Q: What does ML-r2SCAN+rVV10 give for La5Y5P2O8 (I4/mmm)?
A: The estimated energy band gap is 0.00 eV.

Q: What does ML-DFT (r2SCAN) give for intermetallic AuYCu2Sn2 (P-3m1)?
A: The estimated energy band gap is 0.00 eV.

Q: What does ML-r2SCAN+U give for the aluminum vanadium tin oxide AlVSnO6 (P42nm)?
A: The estimated energy band gap is 1.16 eV.

Task: estimate the ML-DFT (r2SCAN) result for Mg5In7Sb4Ru4 (Pmm2).
Answer: estimated energy band gap 0.00 eV

Task: estimate the ML-DFT (r2SCAN) result for Mg14Al8V7CrTc7 (I-4m2).
Answer: estimated energy band gap 0.00 eV

Q: What does ML-rev-vdW-DF2 give for AgPSe4 (P-1)?
A: The estimated energy band gap is 0.20 eV.

Q: What does ML-DFT (PBEsol) give for the iridium arsenide Ir2As (Pnma)?
A: The estimated energy band gap is 0.00 eV.

Task: estimate the ML-rev-vdW-DF2 result for the lead indium sulfide PbIn2S4 (Cmcm).
Answer: estimated energy band gap 0.55 eV